Estimates from a network trained on simulations for materials that may not exist:

Within ML-r2SCAN+rVV10, amorphous Ge–As–Se (29 at.% Ge, 32 at.% As and 39 at.% Se) (remark: a learned potential made the glass) is found to have a mean coordination number (MCN) of 3.
the Cu₃NbSe₄(100)/Si(110) heterojunction, fit 2 was studied in ML-r2SCAN+rVV10 with HSE06 band edges, where its conduction band discontinuity ΔE_c (positive if higher in the film) equals 0.4 eV.